- SnAl2 in Cmmm, #65: ML-r²SCAN bulk modulus 68 GPa
- In0.8125Al0.1875As/Zn0.9375Cd0.0625Te on AlSb(001): ML-HSE06 with spin–orbit coupling (remark: this method failed a lab check) conduction band lineup (Zn0.9375Cd0.0625Te measured from In0.8125Al0.1875As) 1.27 eV
- antimony in P6/mmm, #191, Sc as a dilute alloying solute: ML-r²SCAN heat of solution ΔH_sol from the pure element -1.00 eV
- trinickel silicide/In2AsP(001): ML-r2SCAN with HSE06 band edges (remark: this method failed a lab check) electron barrier height 0.04 eV
- Na9CeZn9F31 in C2/m, #12: ML-r²SCAN estimated energy band gap 1.20 eV
- 1L palladium diselenide in contact with ruthenium aluminide (110): ML-r2SCAN+rVV10 unrelaxed W_sep 3.59 J/m²
- Sr6Sc2Al4O15 in P2/c, #13: ML-r²SCAN electronic part of the relative permittivity (εel) 3.37
- Cu2MoO4 in P-1, V on Cu's site: ML-r2SCAN with HSE06 band edges (remark: further charges may be stable) charge-state transition level (0/1−) referenced to the VBM 1.81 eV
- La3CoGa2(104) surface in P4/mmm, #123: ML-RPBE RPBE adsorption energy of H -0.59 eV
- ZrIr3 on ZnSe(110): ML-r2SCAN with HSE06 band edges (remark: this method failed a lab check) electron barrier height 0.79 eV
- CdBe2Se3 in Fdd2, #43, indium-on-cadmium substitution: ML-HSE (remark: further charges may be stable) charge-state transition level (0/1−) referenced to the VBM 2.72 eV
- InGa2As3 in Cc, #9: ML-r2SCAN+rVV10, quasi-harmonic to first order mean linear thermal expansion coefficient at 300 K from r2SCAN 5.8 ppm/K